Task: estimate the ML-r²SCAN result for a SrTi(AsO4)2(201) slab in C2/m, #12.
Answer: surface energy σ 0.64 J m-2